Estimated by a model fitted to DFT

We ran ML-predicted r²SCAN+rVV10 on P4/nmm SnO(001) on Fd-3m ZnCr2O4(100) and found that its interfacial work of separation is 0.9 J m-2.